Surrogate-model predictions (not first-principles results).

formula  functional  remark  E_form [eV per atom]
amorphous Ge28Se56S16  ML-r²SCAN+rVV10  a learned potential made the glass  -0.18
amorphous Si71Fe16B13 (2.233 g/cm3)  ML-r²SCAN+rVV10  a learned potential made the glass  0.21
amorphous 43ZnO–35SnO2–22WO3 (mol%)  ML-r²SCAN+rVV10  a learned potential made the glass  -1.85
amorphous Y45Si37Hf18 oxynitride with 23% N  ML-r²SCAN+rVV10  a learned potential made the glass  -3.06
amorphous Si34As33Sn11Se22  ML-r²SCAN+rVV10  a learned potential made the glass  -0.07
amorphous Ge78Hf22 oxide  ML-r²SCAN+rVV10  a learned potential made the glass  -2.13
amorphous 53.8B2O3–30.8SrO–15.4TiO2 (mol%)  ML-r²SCAN+rVV10  a learned potential made the glass  -2.81
amorphous 70.9Ta2O5–18.8GeO2–10.3SiO2 (mol%)  ML-r²SCAN+rVV10  a learned potential made the glass  -2.89
amorphous B40Fe33Al21Si6 oxide  ML-r²SCAN+rVV10  a learned potential made the glass  -2.58
WBiON glass (19.4 at.% W, 14.6 at.% Bi, 37.6 at.% O and 28.4 at.% N)  ML-r²SCAN+rVV10  a learned potential made the glass  -1.37
amorphous Ge29Ag19Se35Te17  ML-r²SCAN+rVV10  a learned potential made the glass  -0.08
amorphous Al45Si23Ca18B14 oxide  ML-r²SCAN+rVV10  a learned potential made the glass  -3.11
amorphous 75SiO2–25HfO2 (mol%)  ML-r²SCAN+rVV10  a learned potential made the glass  -3.12
amorphous 77.9SiO2–19.5CaO–2.6Al2O3 (mol%)  ML-r²SCAN+rVV10  a learned potential made the glass  -3.06
amorphous 59K2O–41Ta2O5 (mol%)  ML-r²SCAN+rVV10  a learned potential made the glass  -2.68
amorphous Sb6Se74Te20  ML-r²SCAN+rVV10  a learned potential made the glass  0.08